Learned estimates of DFT results for possibly hypothetical materials

ML-HSE06+SOC gives the InAs/GaAs heterojunction, coherently strained to (110)-oriented InAs (remark: this method failed a lab check) a CBO (second layer − the first layer) of -0.05 eV.